# A fitted model's guesses

Formula  Space group  Case  Method  Remark  Formation energy at the VBM for charge state +1 [eV]
Cd3SiO5  No. 129  substitutional F on the O site, at the chemical potential limit most favorable to the defect  ML-r2SCAN with HSE06 band edges  further charges may be stable  -2.65
Dy3CuGeSe7  No. 173  substitutional F on the Se site, at the chemical potential limit most favorable to the defect  ML-r2SCAN with HSE06 band edges  further charges may be stable  0.58
Ag3VSe4  No. 215  H in an interstitial position, at the chemical potential limit most favorable to the defect  ML-r2SCAN with HSE06 band edges  further charges may be stable  1.37
CaSb2O6  P-31m  interstitial O, in the growth that favours it most  ML-r2SCAN with HSE06 band edges  further charges may be stable  1.56